(011) AuFeGe surface in Pnma, #62; ML-BEEF-vdW, on RPBE's structures; O adsorption energy (BEEF-vdW) 0.40 eV
Fe3Ni4Ga in I4/mmm, (112) surface; ML-RPBE; hydrogen adsorption energy calculated with the RPBE functional -0.54 eV
(010) LuNiGe2 surface in Cmcm, #63; an ML model of the study of adsorption in HSE06 (starting from r²SCAN's structures); CO adsorption energy (HSE06) -1.05 eV
(001) RuAg3 surface in I4/mmm, #139; ML-RPBE; oxygen adsorption energy calculated with the RPBE functional 1.88 eV
(051) ScRhPtCu surface in Pmmm, #47; an ML model of the study of adsorption in HSE06+D4 (starting from r²SCAN+rVV10's structures); ΔE_ads(CO) at the HSE06-D4 level -2.60 eV
Ta2PtAl in Cmm2, (101) surface; an ML model of the study of adsorption in HSE06+D4 (starting from r²SCAN's structures); ΔE_ads(CO) at the HSE06-D4 level -2.76 eV
(0001) tungsten surface in P63/mmc, #194; ML-r2SCAN; r2SCAN-calculated hydrogen adsorption energy ΔE_H -0.81 eV
(111) Ba2MgTeO6 surface in Fm-3m, #225; an ML model of the study of adsorption in HSE06+D4 (starting from r²SCAN's structures); H adsorption energy (HSE06+D4) 0.41 eV